Values estimated by a neural network for possibly hypothetical materials (not calculations)

ML-r2SCAN+rVV10 gives Al2GaAs3 (Cmc21) a cohesive energy of 3.81 eV per atom.
ML-r2SCAN+rVV10 gives MgAl2As2Se (Pmn21) a cohesive energy of 3.85 eV per atom.
ML-r2SCAN predicts that Al<sub>36</sub>AsN<sub>35</sub> (Pm) has a cohesive energy of 5.74 eV per atom.
ML-r2SCAN+rVV10 predicts that BiSb (F-43m) has a cohesive energy of 2.55 eV per atom.
ML-r2SCAN+rVV10 gives Y<sub>3</sub>LiK<sub>2</sub>S<sub>6</sub> (Cc) a cohesive energy of 5.07 eV per atom.
ML-r2SCAN gives La<sub>3</sub>BC<sub>2</sub> (Pmmn) a cohesive energy of 5.82 eV per atom.
ML-r2SCAN gives PdC (P2/m) a cohesive energy of 5.53 eV per atom.
ML-r2SCAN+rVV10 predicts that ordered Cs<sub>0.5</sub>Rb<sub>1.5</sub>AgAs (Pm) has a cohesive energy of 2.46 eV per atom.
ML-r2SCAN gives Sr4Mg10Zn28Cr3 (P-4m2) a cohesive energy of 1.88 eV per atom.
ML-r2SCAN gives NiMg<sub>2</sub>SrBa<sub>2</sub>O<sub>6</sub> (P4/mmm) a cohesive energy of 5.12 eV per atom.
ML-r2SCAN predicts that CuAs<sub>2</sub>SiO<sub>2</sub> (P6<sub>3</sub>/mmc) has a cohesive energy of 4.41 eV per atom.
ML-r2SCAN predicts that MgBeGeO4 (R-3) has a cohesive energy of 5.45 eV per atom.
ML-r2SCAN gives Ti<sub>8</sub>Sc<sub>2</sub>SiB<sub>2</sub> (P4/mmm) a cohesive energy of 5.13 eV per atom.
ML-r2SCAN predicts that Sr<sub>2</sub>ZrSi<sub>3</sub>AgAs<sub>3</sub> (I-4m2) has a cohesive energy of 4.11 eV per atom.
ML-r2SCAN gives Ni<sub>19</sub>Ag<sub>2</sub>Si<sub>6</sub>O<sub>32</sub> (R3m) a cohesive energy of 5.26 eV per atom.
ML-r2SCAN predicts that NaRb<sub>2</sub>AsO<sub>4</sub> (P2<sub>1</sub>) has a cohesive energy of 3.93 eV per atom.
ML-r2SCAN+rVV10 gives TeAs2P2Se (P2/m) a cohesive energy of 3.02 eV per atom.
ML-r2SCAN+rVV10 predicts that Ac<sub>3</sub>SbS<sub>6</sub> (P2<sub>1</sub>/m) has a cohesive energy of 5.29 eV per atom.
ML-r2SCAN gives Ga<sub>3</sub>Rh<sub>2</sub>Fe (P-3m1) a cohesive energy of 4.50 eV per atom.
ML-r2SCAN+rVV10 gives Y3Al5S12 (P21/m) a cohesive energy of 5.15 eV per atom.
ML-r2SCAN predicts that Ca3Ag3P (Cmcm) has a cohesive energy of 3.18 eV per atom.
ML-r2SCAN predicts that Ti<sub>3</sub>SnAs<sub>2</sub>Ir<sub>3</sub> (P6<sub>3</sub>mc) has a cohesive energy of 5.68 eV per atom.
ML-r2SCAN+rVV10 predicts that GaAl<sub>2</sub>Y (Fm-3m) has a cohesive energy of 4.11 eV per atom.
ML-r2SCAN gives Pa<sub>2</sub>YTlO<sub>8</sub> (I-4) a cohesive energy of 6.63 eV per atom.
ML-r2SCAN predicts that InF3 (R3m) has a cohesive energy of 4.02 eV per atom.
ML-r2SCAN+rVV10 predicts that MnP<sub>2</sub>S<sub>6</sub> (Fdd2) has a cohesive energy of 3.61 eV per atom.
ML-r2SCAN gives VTi<sub>2</sub>MgN<sub>4</sub> (P2/c) a cohesive energy of 5.97 eV per atom.
ML-r2SCAN predicts that CoGa<sub>2</sub>Ti<sub>6</sub>Y<sub>2</sub> (P6<sub>3</sub>/mmc) has a cohesive energy of 4.52 eV per atom.
ML-r2SCAN gives Hg<sub>6</sub>GaTi<sub>3</sub>La (Pmm2) a cohesive energy of 2.45 eV per atom.
ML-r2SCAN predicts that Cs2Rb3V5N10 (Fd-3m) has a cohesive energy of 4.67 eV per atom.
ML-r2SCAN+rVV10 predicts that Bi3B4Br5 (P21/m) has a cohesive energy of 3.82 eV per atom.
ML-r2SCAN gives ThMg3Cr4 (R-3m) a cohesive energy of 3.07 eV per atom.